{"formula": "S4H6Br4Au4N4", "sg": "P21/c", "xc": "ML-r²SCAN+rVV10", "predicted band gap Eg [eV]": 1.24}
{"formula": "CuTh2Ge3", "sg": "P-6m2", "xc": "ML-r²SCAN+rVV10", "predicted band gap Eg [eV]": 0.00}